C14H15IO3 in P21 by ML-r²SCAN+rVV10 shifted to the HSE06 gap => 589 nm absorption coefficient due to k-conserving transitions 0.0 per μm
triclinic Ce₅Ge₅Cl₃O₁₅F₂ in P-1 by ML-r²SCAN+U shifted to the HSE06 gap => 589 nm absorption coefficient due to k-conserving transitions 0.0 per μm
RbBeAs in P-6m2 by ML-r²SCAN shifted to the HSE06 gap => 589 nm absorption coefficient due to k-conserving transitions 0.7 per μm
monoclinic Ba₂SnS₂Se₂ in P2₁/m by ML-r²SCAN+rVV10 shifted to the HSE06 gap => 589 nm absorption coefficient due to k-conserving transitions 0.0 per μm